Approximate values: calculated results with some random noise added.

We consider a (10-11) grain boundary in Ru with C in hole 1, in a 2-fold cell, for which the approximate r²SCAN (VASP, on a learned potential's structure, coarse mesh) segregation energy per defect is about -0.98 eV.
Next is the S-doped Cu Σ3(111) GB (substitution at the open site, vacancy at the compact site, 7-fold cell), where approximate r²SCAN puts the segregation energy per defect at -0.6 eV.
When a (10-15) grain boundary in Ru with C in hole 1 and O in hole 2 and C for its tight atom is treated with approximate r²SCAN (Ansatz, on a learned potential's structure, mesh ang: 32), the segregation energy per defect is about -1.29 eV.
In this work, the segregation energy per defect for the O-decorated Σ11(113) boundary in Cu (interstitial position 1) at the approximate LDA (Quantum ESPRESSO, on a learned potential's structure, mesh ang: 48) level is about -0.52 eV.
System: a (20-21) GB in Ru with P occupying interstitial site 1 and O substituting for Ru at the expanded site; functional: approximate r²SCAN; segregation energy per defect: about -1.7 eV.
[approximate r²SCAN] The segregation energy per defect for the Mo Σ7(123) GB with O substituting for Mo at the compressed site (2× supercell) is about -2.14 eV.
Property: segregation energy per defect; system: a Σ19(116) grain boundary in Rh with H in hole 1 and S in hole 3 and H for its roomy atom and P for its tight atom; approximate r²SCAN (Ansatz, on a learned potential's structure, mesh ang: 32) value: -0.6 eV.
Note on Ir Σ11(113) GB + N_i (site 1, 2× supercell): segregation energy per defect with approximate LDA (Quantum ESPRESSO, on a learned potential's structure) is 0.21 eV.
